{"compound": "Li3IrO3", "space_group": "No. 136", "method": "ML-DFT-r2SCAN", "remark": "without LO-TO splitting", "highest Γ-point phonon frequency [cm⁻¹]": 750}
{"compound": "AGS (AgGaS2)", "space_group": "No. 122", "system": "Ag vacancy diffusion, ion charge: 1, path: the easiest", "method": "ML-HSE06 on a learned potential's paths", "diffusion energy barrier [eV]": 0.53}